ML estimates for real and hypothetical materials:

amorphous Sn39Ga37Zn24 oxide | ML-r2SCAN+rVV10 (remark: a learned potential made the glass) | dens. 5.99 g/cm^3